Machine-learning estimates, not calculations

compound  system  functional  migration barrier [eV]
SiC  Fe_C–V_C complex [+3], 3C  ML-predicted HSE06  5.9